PrCuMg (space group I4/mmm) was studied in ML-r²SCAN (remark: without LO-TO splitting), where its top zone-centre optical mode equals 226 cm-1.

La2Hf2O7 (space group P2_1/m, monoclinic) was studied in ML-HSE (remark: without LO-TO splitting), where its top zone-centre optical mode equals 773 cm-1.

Mo3WSc17O36 (space group P1, triclinic) was studied in ML-r²SCAN (remark: without LO-TO splitting), where its top zone-centre optical mode equals 785 cm-1.

C32H28Br2CuN4 (space group P-1, triclinic) was studied in ML-r²SCAN (remark: without LO-TO splitting), where its top zone-centre optical mode equals 3323 cm-1.

Within ML-r²SCAN, Sc2Cu2Sr4O9 (space group Fmmm, orthorhombic) (remark: without LO-TO splitting) is found to have a top zone-centre optical mode of 701 cm-1.

PdFr2S2 (space group Immm, orthorhombic) was studied in ML-r²SCAN+rVV10 (remark: without LO-TO splitting), where its top zone-centre optical mode equals 316 cm-1.

Within ML-r²SCAN, SnAgZrK3O6 (space group Ibam, orthorhombic) (remark: without LO-TO splitting) is found to have a top zone-centre optical mode of 694 cm-1.

Within ML-r²SCAN, Al9In3N2 (space group P-3) (remark: without LO-TO splitting) is found to have a top zone-centre optical mode of 562 cm-1.

Within ML-r²SCAN, CuCa5O6 (space group C2/m, monoclinic) (remark: without LO-TO splitting) is found to have a top zone-centre optical mode of 510 cm-1.

Within ML-r²SCAN+U, CeTlBr4 (space group C2/c, monoclinic) (remark: without LO-TO splitting) is found to have a top zone-centre optical mode of 172 cm-1.

Within ML-r²SCAN, CrC (space group P-62m) (remark: without LO-TO splitting) is found to have a top zone-centre optical mode of 788 cm-1.

Hf5Ta3N8 (space group R-3m, rhombohedral) was studied in ML-r²SCAN (remark: without LO-TO splitting), where its top zone-centre optical mode equals 575 cm-1.

CuPt2La2 (space group P4/mbm, tetragonal) was studied in ML-r²SCAN (remark: without LO-TO splitting), where its top zone-centre optical mode equals 157 cm-1.

TlAuCl4 (space group C2/c) was studied in ML-r²SCAN+rVV10 (remark: without LO-TO splitting), where its top zone-centre optical mode equals 354 cm-1.

Within ML-r²SCAN, Pa2NpLaRb8S20 (space group Cmc2_1, orthorhombic) (remark: without LO-TO splitting) is found to have a top zone-centre optical mode of 483 cm-1.

GaPt6Hf (space group P4/mmm, tetragonal) was studied in ML-r²SCAN (remark: without LO-TO splitting), where its top zone-centre optical mode equals 206 cm-1.

Within ML-r²SCAN, Sc3Na4Ge3O12Cl (space group P-43n, cubic) (remark: without LO-TO splitting) is found to have a top zone-centre optical mode of 843 cm-1.

Within ML-r²SCAN+rVV10, BaAgScTe3 (space group P21/m) (remark: without LO-TO splitting) is found to have a top zone-centre optical mode of 213 cm-1.

Cu2Pb2SiO8 (space group C2/m) was studied in ML-r²SCAN+U (remark: without LO-TO splitting), where its top zone-centre optical mode equals 836 cm-1.

Within ML-r²SCAN, VZn2O4Cl (space group Pbcm, orthorhombic) (remark: without LO-TO splitting) is found to have a top zone-centre optical mode of 947 cm-1.

VLi3Te4 (space group P-43m, cubic) was studied in ML-r²SCAN (remark: without LO-TO splitting), where its top zone-centre optical mode equals 368 cm-1.

Within ML-r²SCAN+rVV10, BiGaCa2Se5 (space group Cmc2_1, orthorhombic) (remark: without LO-TO splitting) is found to have a top zone-centre optical mode of 294 cm-1.

TiZr3O8 (space group Cc, monoclinic) was studied in ML-r²SCAN (remark: without LO-TO splitting), where its top zone-centre optical mode equals 778 cm-1.

SrNbSbO6 (space group P-31c) was studied in ML-r²SCAN (remark: without LO-TO splitting), where its top zone-centre optical mode equals 712 cm-1.